Rough figures, taken from calculations and perturbed at random

- 4H-SiC, complex of aluminum substituting for silicon and a fluorine interstitial: approximate DFT-HSE06 (remark: at or just beyond a band edge in HSE06) donor level (+/0) above Ev -0.32 eV
- monoclinic ZrO2 [P2_1/c, monoclinic], oxygen self-interstitial: approximate DFT-HSE06 transition level (0/2-) above Ev 2.21 eV